compound	symmetry	method	result
hafnium in rhodium at 850 K	-	ML-r²SCAN	free energy of grain boundary segregation -0.33 eV
rhombohedral ClHPaSe	R3m	ML-r2SCAN+rVV10	estimated bandgap energy 0.06 eV